InₓGa₁₋ₓAs (x = 0.5)/In₀.₁₂₅Al₀.₈₇₅P₀.₁₈₇₅Sb₀.₈₁₂₅ interface grown on InP(001) / ML-HSE06+SOC (remark: this method failed a lab check) / valence band offset ΔEv (positive if lower in In₀.₁₂₅Al₀.₈₇₅P₀.₁₈₇₅Sb₀.₈₁₂₅) -0.34 eV
In0.875Ga0.125As/Zn0.1875Cd0.8125Se on GaAs(001) / ML-HSE06+SOC (remark: this method failed a lab check) / valence band offset ΔEv (positive if lower in Zn₀.₁₈₇₅Cd₀.₈₁₂₅Se) 0.91 eV
InₓGa₁₋ₓSb (x = 0.1875)/In₀.₅Al₀.₀₆₂₅Ga₀.₄₃₇₅Sb interface grown on GaSb(001) / ML-HSE06+SOC (remark: this method failed a lab check) / valence band offset ΔEv (positive if lower in In₀.₅Al₀.₀₆₂₅Ga₀.₄₃₇₅Sb) -0.07 eV
InₓGa₁₋ₓSb (x = 0.0625)/GaAs₁₋ₓSbₓ (x = 0.8125) interface grown on Al₀.₈₇₅Ga₀.₁₂₅Sb(001) / ML-HSE06+SOC (remark: this method failed a lab check) / valence band offset ΔEv (positive if lower in GaAs₀.₁₈₇₅Sb₀.₈₁₂₅) 0.00 eV
Hg₀.₁₈₇₅Zn₀.₈₁₂₅S₀.₉₃₇₅Se₀.₀₆₂₅/MgS₁₋ₓSeₓ (x = 0.1875) interface grown on Hg₀.₀₆₂₅Zn₀.₉₃₇₅Se(001) / ML-HSE06+SOC (remark: this method failed a lab check) / valence band offset ΔEv (positive if lower in MgS₀.₈₁₂₅Se₀.₁₈₇₅) 0.97 eV
AlₓGa₁₋ₓN (x = 0.1875)/InₓGa₁₋ₓN (x = 0.25) interface grown on Mg₀.₀₆₂₅Zn₀.₉₃₇₅O(0001) / ML-HSE06+SOC (remark: this method failed a lab check) / valence band offset ΔEv (positive if lower in In₀.₂₅Ga₀.₇₅N) -0.29 eV
In0.3125Ga0.6875As/In0.0625Al0.5Ga0.4375As0.8125P0.1875 on AlAs0.75Sb0.25(001) / ML-HSE06+SOC (remark: this method failed a lab check) / valence band offset ΔEv (positive if lower in In₀.₀₆₂₅Al₀.₅Ga₀.₄₃₇₅As₀.₈₁₂₅P₀.₁₈₇₅) 0.26 eV
In₀.₂₅Al₀.₁₂₅Ga₀.₆₂₅As/AlSb interface grown on InAs(001) / ML-HSE06+SOC (remark: this method failed a lab check) / valence band offset ΔEv (positive if lower in AlSb) -0.03 eV